Output of a DFT surrogate for real and hypothetical materials

- Nb4TlS2 (I4/mmm), (001) surface: an ML model of the study of adsorption in HSE06 (starting from r2SCAN's structures) adsorption energy of H by HSE06 0.22 eV
- Zr5TcAs4 (zirconium technetium arsenide) (P4/mmm, #123), (2 1 4)-oriented surface: an ML model of the study of adsorption in HSE06 (starting from r2SCAN+rVV10's structures) adsorption energy of O by HSE06 -2.07 eV
- TaRuSi (tantalum ruthenium silicide) (Ima2, #46), (0 1 0)-oriented surface: ML-RPBE adsorption energy of O by RPBE -1.71 eV
- Mg3RhGe4 (magnesium rhodium germanide) (Pm, #6), (0 1 1)-oriented surface: ML-r²SCAN adsorption energy of CO by r2SCAN -1.12 eV
- Hf5NiPd3 intermetallic (P6_3/mcm, #193), (10-10)-oriented surface: ML-RPBE adsorption energy of OH by RPBE -2.21 eV
- SmCr2Si2 (samarium chromium silicide) (I4/mmm, #139), (1 0 0)-oriented surface: ML-RPBE adsorption energy of C by RPBE 1.79 eV
- HfNb3C4 (hafnium niobium carbide) (Pm-3m, #221), (1 1 0)-oriented surface: ML-r²SCAN adsorption energy of H by r2SCAN -0.37 eV
- Ba2TiNbO6 (barium titanium niobium oxide) (Fm-3m, #225), (1 1 0)-oriented surface: ML-RPBE adsorption energy of N by RPBE -0.02 eV